Surrogate-model predictions

crystal  functional  remark  W_sep [J m-2]
hexagonal Pd2Si(10-10) on top of cubic AuZn(110)  surrogate r²SCAN+rVV10  -  2.6
orthorhombic IrGe(011) on top of orthorhombic Rb2PtS2(001)  surrogate r²SCAN+rVV10  this method failed a lab check: work of separation  0.6
cubic TiRu(110) on top of tetragonal Hf2Si(101)  surrogate r²SCAN+rVV10  -  4
P21212 Pd7Se4(010) on I4/mcm Ir3Si(001)  surrogate r²SCAN+rVV10  -  2.9
Fm-3m Al(111) on Pm-3m CoAl(100)  surrogate r²SCAN+rVV10  -  5.7
tetragonal Zr2Si(101) on top of rhombohedral As(0001)  surrogate r²SCAN+rVV10  -  2.4
cubic PmPo(100) on top of cubic PbS(100)  surrogate r²SCAN+rVV10  this method failed a lab check: work of separation  0.8
tetragonal MgSiAs2(101) on top of tetragonal AlInP2(100) [zincblende (110)]  surrogate r²SCAN+rVV10  -  1.1
cubic LaPt2(111) on top of monoclinic Pd7Se2(100)  surrogate r²SCAN+rVV10  -  3.6
rock-salt KH(100) on top of hexagonal MoS2(0001)  surrogate r²SCAN+rVV10  -  0.3
monoclinic Ni3Sn4(001) on top of pyrite-type RuTe2(100)  surrogate r²SCAN+rVV10  this method failed a lab check: work of separation  1.2
tetragonal Ba2Nb5O9(001) on top of cubic FeRh(100)  surrogate r²SCAN+rVV10  -  3.3
tetragonal CoSn2(101) on top of tetragonal BaNb4O6(001)  surrogate r²SCAN+rVV10  -  1
MAX-phase Ti2GaN(10-10) on top of hexagonal V2AlC(10-10)  surrogate r²SCAN+rVV10  -  4.5
orthorhombic NiSi(001) on top of hexagonal PdTe(10-11)  surrogate r²SCAN+rVV10  -  2.1
I4/mmm TiAl3(001) on P-31m BaSb2O6(10-12)  surrogate r²SCAN+rVV10  this method failed a lab check: work of separation  2.4
cubic LiCl(100) on top of InSe(0001) (P-6m2)  surrogate r²SCAN+rVV10  -  0.2
γ′-Cu3Al(001) on top of marcasite-type NiSb2(010)  surrogate r²SCAN+rVV10  -  1.6
hexagonal Nb2AlC(10-10) on top of tetragonal HfO2(101)  surrogate r²SCAN+rVV10  this method failed a lab check: work of separation  1.3
Pm-3m YbHg(100) on I4mm BaSrTi2O6(110) [perovskite (100)]  surrogate r²SCAN+rVV10  this method failed a lab check: work of separation  2.7
Fm-3m Li2S(110) on Fm-3m NaCl(100)  surrogate r²SCAN+rVV10  -  0.5
fcc Au(100) on top of tetragonal WB(001)  surrogate r²SCAN+rVV10  -  2.7
P63/mmc Tc(0001) on P-62m Pd2Si(11-21)  surrogate r²SCAN+rVV10  -  4.1
hexagonal WN(0001) on top of tetragonal BaTiO3(210)  surrogate r²SCAN+rVV10  this method failed a lab check: work of separation  2.8